Approximate values from a learned model for possibly hypothetical materials.

[ML-DFT (r2SCAN)] AuGa₂–AlN(000-1) interface: energy per unit interface area = 1.6 J/m^2
[ML-DFT (r2SCAN)] ZrIr₂–Si(111) interface, with Y segregation: energy per unit interface area = -0.5 J/m^2
[ML-DFT (r2SCAN)] TiNi₃–Ge(111) interface: energy per unit interface area = 0.9 J/m^2
[ML-DFT (r2SCAN)] TaS2 on Si(001), with segregated Sc: energy per unit interface area = 0.1 J/m^2
[ML-DFT (r2SCAN)] Pt₃Ga–AlGaSb₂(001) interface: energy per unit interface area = -0.4 J/m^2
[ML-DFT (r2SCAN)] TaN–Ge(110) interface: energy per unit interface area = 0.0 J/m^2
[ML-DFT (r2SCAN)] GdSi₂–diamond(111) interface: energy per unit interface area = 2.7 J/m^2
[ML-DFT (r2SCAN)] CoSb–3C-SiC(100) interface: energy per unit interface area = 1.9 J/m^2
[ML-DFT (r2SCAN)] AuCu–CdTe(001) interface: energy per unit interface area = 0.7 J/m^2
[ML-DFT (r2SCAN)] ZrB₁₂–β-Ga₂O₃(-201) interface: energy per unit interface area = -0.6 J/m^2
[ML-DFT (r2SCAN)] Y3Au2 on Si(111): energy per unit interface area = -0.3 J/m^2
[ML-DFT (r2SCAN)] TaPt₃–Si(100) interface: energy per unit interface area = 0.2 J/m^2